Machine-learning estimates, not calculations

Within estimated r2SCAN+rVV10, hexagonal Co (0001) deposited on KLaO2 (0001) (remark: this method failed a lab check: work of separation) is found to have an ideal work of separation (W_sep) of 0.6 J m-2.
Within estimated r2SCAN+rVV10, TiAl3 (001) deposited on Pb2OClF (010) (remark: this method failed a lab check: work of separation) is found to have an ideal work of separation (W_sep) of 0.69 J m-2.
Within estimated r2SCAN+rVV10, ZrTe (10-10) deposited on PtSn (10-11) is found to have an ideal work of separation (W_sep) of 1.19 J m-2.
YMg (100) deposited on BaZrO3 (100) was studied in estimated r2SCAN+rVV10 (remark: this method failed a lab check: work of separation), where its ideal work of separation (W_sep) equals 1.78 J m-2.
Within estimated r2SCAN+rVV10, Sr(001) on IrO2(110) (rutile structure) (remark: this method has passed no lab check, and failed one on pairs that react) is found to have a separation work of 3.31 J m-2.
Mo3Si (110) deposited on TiAlN2 (110) [rock salt (100)] was studied in estimated r2SCAN+rVV10, where its ideal work of separation (W_sep) equals 2.68 J m-2.
Within estimated r2SCAN+rVV10, P63/mmc AuSn(10-11) on I4/mmm TaNi2(110) is found to have an ideal work of separation (W_sep) of 2.76 J m-2.
Within estimated r2SCAN+rVV10, P63/mmc Tl(10-10) on Fm-3m Al(100) is found to have an ideal work of separation (W_sep) of 1.12 J m-2.
Cd (0001) in contact with PbF2 (110) (fluorite structure) was studied in estimated r2SCAN+rVV10 (remark: this method failed a lab check: a work of adhesion's change between two substrates), where its separation work equals 0.36 J m-2.
Pd7Se2 (001) deposited on ErMg (100) was studied in estimated r2SCAN+rVV10, where its ideal work of separation (W_sep) equals 4.43 J m-2.
BaZnOS (110) deposited on TaON (11-1) was studied in estimated r2SCAN+rVV10, where its ideal work of separation (W_sep) equals 1.46 J m-2.
Within estimated r2SCAN+rVV10, Ag (100) deposited on Fe3Al2Si3 (001) (remark: this method failed a lab check: work of separation) is found to have an ideal work of separation (W_sep) of 2.27 J m-2.